These calculated values have been blurred a little, so none is exact

According to approximate HSE06, the In_Hf-Nb_Hf complex in monoclinic HfO2 has a ε(-1/-2) above the valence band maximum of 4.7 eV.
According to approximate HSE06, interstitial C paired with substitutional N on the Si site at nearest-neighbour distance in diamond cubic Si (Fd-3m) has a thermodynamic +1/0 level above the valence band of 0.32 eV.
According to approximate HSE06, Si on Ga's site next to a vacancy of Ga in wurtzite GaN has a -1/-2 charge-state transition energy above the VBM of 2.28 eV.
At the approximate HSE06 level, a vacancy left by a missing C atom directly beside substitutional As on the Si site in 4H-SiC shows a transition level above valence band (0/-1) of 2.65 eV.